formula; space group; theory; result
Ti6BiSb2; Pmn21; ML-r2SCAN; visible light transmission (VLT) through a 10 nm film 28.6 %
Ag2In2S3Se; Imm2, orthorhombic; ML-r²SCAN shifted to the HSE06 gap; static refractive index n(0) 2.57
Li5Na3Ti3GeO12; P-1; ML-r²SCANh, of the electrons alone, at long wavelengths; birefringence 0.196
Na4SiRuSe6; P21; ML-r2SCAN; net magnetization 0.000 Bohr magnetons per atom